Machine-learning estimates (not simulated directly).

Calculations on BiZr4P (Cmcm) with ML-r2SCAN yield an energy of formation of -0.8 eV/atom.

Calculations on Ca4Ga7AlO16 (P21) with ML-r2SCAN yield an energy of formation of -2.6 eV/atom.

Calculations on La2YCuS5 (Pnma) with ML-vdW-DF-cx yield an energy of formation of -2.0 eV/atom.

With ML-rev-vdW-DF2, we obtain for V3Au2 (I4/mmm) an energy of formation of -0.1 eV/atom.